Machine-learning estimates for known or invented materials (not calculations).

Calculations on melt-quenched amorphous magnesium gallium oxide (Ga/(Mg+Ga) = 0.37) with ML-r2SCAN+rVV10 (remark: a learned potential made the glass) yield a Young's modulus of 118 GPa.
Calculations on melt-quenched amorphous Se-Ge-Sb (29 at.% Ge and 4 at.% Sb, balance Se) with ML-r2SCAN+rVV10 (remark: a learned potential made the glass) yield a Young's modulus of 15.1 GPa.
Calculations on melt-quenched amorphous hafnium bismuth zirconium oxide (Bi/(Hf+Bi+Zr) = 0.26, Zr/(Hf+Bi+Zr) = 0.15) with ML-r2SCAN+rVV10 (remark: a learned potential made the glass) yield a Young's modulus of 109 GPa.
With ML-r2SCAN+rVV10, we obtain for amorphous Ge22Te49Se29 (remark: a learned potential made the glass) a Young's modulus of 17.4 GPa.
Calculations on melt-quenched amorphous aluminum silicon tin oxide (Si/(Al+Si+Sn) = 0.22, Sn/(Al+Si+Sn) = 0.12) with ML-r2SCAN+rVV10 (remark: a learned potential made the glass) yield a Young's modulus of 131 GPa.
With ML-r2SCAN+rVV10, we obtain for amorphous Ge35Ga12La34Se19 (remark: a learned potential made the glass) a Young's modulus of 55 GPa.
With ML-r2SCAN+rVV10, we obtain for melt-quenched amorphous silicon aluminum zirconium oxide (Al/(Si+Al+Zr) = 0.19, Zr/(Si+Al+Zr) = 0.16) (remark: a learned potential made the glass) a Young's modulus of 75 GPa.
Calculations on melt-quenched amorphous SiZrLaON (20.4 at.% Si, 8.6 at.% Zr, 6.8 at.% La, 56.5 at.% O and 7.7 at.% N) with ML-r2SCAN+rVV10 (remark: a learned potential made the glass) yield a Young's modulus of 92 GPa.
With ML-r2SCAN+rVV10, we obtain for amorphous Te67Sn33 oxide (remark: a learned potential made the glass) a Young's modulus of 57 GPa.
Calculations on a-W-Sc (12 at.% Sc, balance W, 2.822 g/cm3) with ML-r2SCAN+rVV10 (remark: a learned potential made the glass) yield a Young's modulus of 282 GPa.
With ML-r2SCAN+rVV10, we obtain for melt-quenched amorphous SiZrBON (28.7 at.% Si, 8.2 at.% Zr, 4.1 at.% B, 17.1 at.% O and 41.9 at.% N) (remark: a learned potential made the glass) a Young's modulus of 169 GPa.
With ML-r2SCAN+rVV10, we obtain for melt-quenched amorphous niobium tantalum aluminum oxide (Ta/(Nb+Ta+Al) = 0.21, Al/(Nb+Ta+Al) = 0.07) (remark: a learned potential made the glass) a Young's modulus of 70 GPa.
With ML-r2SCAN+rVV10, we obtain for melt-quenched amorphous YSiON (21.1 at.% Y, 17.2 at.% Si, 53.1 at.% O and 8.6 at.% N) (remark: a learned potential made the glass) a Young's modulus of 106 GPa.
With ML-r2SCAN+rVV10, we obtain for amorphous Sb37Si21As10S32 (remark: a learned potential made the glass) a Young's modulus of 25.0 GPa.
Calculations on melt-quenched amorphous Te-P (46 at.% P, balance Te, 2.896 g/cm3) with ML-r2SCAN+rVV10 (remark: a learned potential made the glass) yield a Young's modulus of 46.1 GPa.
Calculations on amorphous As11Si89 with ML-r2SCAN+rVV10 (remark: a learned potential made the glass) yield a Young's modulus of 92 GPa.